ML estimates for materials that may not exist (not calculations)

Y on AlP(001) | ML-r²SCAN | specific interface energy γi -2.0 J m-2
NbNi3 on GaSb(001) | ML-r²SCAN | specific interface energy γi 0.8 J m-2
AlAs(001) with a RuO2 overlayer | ML-r²SCAN | specific interface energy γi -4.3 J m-2
Si(001) with a TiNiGa overlayer, with interfacial Ca | ML-r²SCAN | specific interface energy γi 0.5 J m-2
InGaP2(001) with a CoGa3 overlayer | ML-r²SCAN | specific interface energy γi 0.7 J m-2
LuB2 on InGaAs2(110) | ML-r²SCAN | specific interface energy γi 0.9 J m-2
InGaP2(110) with a NbAl3 overlayer | ML-r²SCAN | specific interface energy γi 1.1 J m-2
H-terminated diamond(110) with a GdB6 overlayer | ML-r²SCAN | specific interface energy γi 0.8 J m-2